Output of a DFT surrogate

compound & symmetry & system & theory & remark & result \\
\hline
orthorhombic Ni5HfO4(BO3)2 & Pnma & - & ML-r2SCAN+U & - & estimated band gap 3.36 eV \\
CsPd4As2 & Cmmm & - & ML-r2SCAN & - & bulk modulus 47.9 GPa \\
Li6Hg7Ge3Te3Se13 & P-1 & - & ML-r2SCAN and r2SCAN+rVV10 & - & static dielectric constant 15.1 \\
tetragonal Zr3SiO8 & I-42m & substitutional yttrium on the silicon site (Y_Si), at the defect's most favorable μ limit & ML-r2SCAN with HSE06 band edges & further charges may be stable & formation energy with Fermi level in mid gap 1.03 eV \\
orthorhombic Rb4AuI3 & Cmmm & - & ML-r2SCAN & - & estimated band gap 3.75 eV \\
tetragonal Mg3Ag7In2 & I4/mmm & - & ML-r2SCAN & - & shear modulus 22.8 GPa \\
ScAlN2(100) [wurtzite (11-20)]/InP(110) & - & - & ML-r2SCAN+rVV10 & this method failed a lab check & work of separation 1.10 J/m² \\
Y3ZrS6 & R-3 & - & ML-r2SCAN+rVV10 & - & formation energy -2.23 eV per atom \\
monoclinic RbCa2Mo2ReO12 (100) surface & C2/c & from the bulk band edges & ML-r2SCAN & - & ionization potential 6.95 eV \\
triclinic Se2H8ONI & P-1 & - & ML-r2SCAN+rVV10 & - & hole mass 2.55 m_e \\
Mg2PN3(100)/PrN(100) heterostructure & - & - & ML-r2SCAN+rVV10 with HSE06 band edges & 4f levels left out & valence offset (film less substrate) -0.94 eV \\
interface of Si0.09375Ge0.8125Sn0.09375 with Si0.875Sn0.125 on Si0.375Ge0.625(001) & - & - & ML-HSE06 + SOC & this method failed a lab check & electron barrier from the first layer into the second -0.38 eV \\
Ni2Ga3 on top of ZnS(001) & - & - & ML-r2SCAN with HSE06 band edges & this method failed a lab check & electron barrier 1.39 eV \\
VCoSi on top of InP(100) & - & - & ML-r2SCAN with HSE06 band edges & this method failed a lab check & electron barrier 0.39 eV \\
orthorhombic K2UMoO6 (101) surface & Cmmm & - & ML-r2SCAN+U+rVV10 & - & ionization potential 3.71 eV \\
monoclinic CdMgSbP & P2_1/c & - & ML-r2SCAN & - & formation energy -0.32 eV per atom \\